Values estimated by a neural network for materials that may not exist (not calculations)

ML-r2SCAN+rVV10 run on monoclinic SrLaSbSe [#6] (remark: without LO-TO splitting) finished: highest-frequency Γ mode without LO–TO splitting = 158 1/cm
ML-r2SCAN run on amorphous In34Al27Sn26Ga13 oxide (remark: a learned potential made the glass) finished: static k value = 13.2